Surrogate-model predictions

cubic LaTe(100) on cubic Si(111) was studied in estimated r²SCAN+rVV10 (remark: this method failed a lab check: work of separation), where its work of interfacial separation equals 2.08 J m-2. monoclinic NbAs2(20-1) on trigonal BaMg2Bi2(0001) was studied in estimated r²SCAN+rVV10 (remark: this method failed a lab check: work of separation), where its work of interfacial separation equals 1.08 J m-2. Within estimated r²SCAN+rVV10, tetragonal TiH2(112) on cubic CdSe(110) (remark: this method failed a lab check: work of separation) is found to have a work of interfacial separation of 1.17 J m-2. orthorhombic HfGeTe4(010) on orthorhombic Bi2GeO5(100) was studied in estimated r²SCAN+rVV10, where its work of interfacial separation equals 0.21 J m-2. cubic ZrIr3(110) on α2-Ti3Al(0001) was studied in estimated r²SCAN+rVV10, where its work of interfacial separation equals 5.65 J m-2. Within estimated r²SCAN+rVV10, P63/mmc Ti2GaC(0001) on P4/nmm CaHCl(001) (remark: this method failed a lab check: work of separation) is found to have a work of interfacial separation of 0.84 J m-2. P4/mmm MnPt(001) on Pm-3m Cu3Au(100) was studied in estimated r²SCAN+rVV10, where its work of interfacial separation equals 3.12 J m-2. Within estimated r²SCAN+rVV10, orthorhombic LaRh(010) on cubic Rb2S(110) (remark: this method failed a lab check: work of separation) is found to have a work of interfacial separation of 0.5 J m-2. Within estimated r²SCAN+rVV10, cubic BaMoO3(100) on bcc Ta(100) is found to have a work of interfacial separation of 4.02 J m-2. P4/nmm SrHCl(001) on Cmcm AgCuS(010) was studied in estimated r²SCAN+rVV10, where its work of interfacial separation equals 0.37 J m-2. C2/m TaSb2(10-1) on P-3m1 SrMg2Bi2(10-11) was studied in estimated r²SCAN+rVV10 (remark: this method failed a lab check: work of separation), where its work of interfacial separation equals 0.61 J m-2. Within estimated r²SCAN+rVV10, hexagonal Ti(0001) on trigonal Nd2O2S(0001) (remark: this method failed a lab check: work of separation) is found to have a work of interfacial separation of 2.18 J m-2. cubic HfC(100) on trigonal CaI2(0001) was studied in estimated r²SCAN+rVV10 (remark: this method failed a lab check: work of separation), where its work of interfacial separation equals 0.25 J m-2. cubic HoTl(110) on orthorhombic MoO3(100) was studied in estimated r²SCAN+rVV10 (remark: this method failed a lab check: work of separation), where its work of interfacial separation equals 3.1 J m-2. fluorite-type NiSi2(110) on cubic Cu3Au(111) was studied in estimated r²SCAN+rVV10, where its work of interfacial separation equals 2.58 J m-2. cubic TaIr3(111) on cubic ScPt(110) was studied in estimated r²SCAN+rVV10, where its work of interfacial separation equals 4.02 J m-2.